Estimated by a model fitted to DFT

Calculations on interstitial Ta diffusion in WS2 (P63/mmc) (bulk 2H, charge +2) with ML-predicted r2SCAN yield a kinetic barrier to long-range diffusion of 1.69 eV.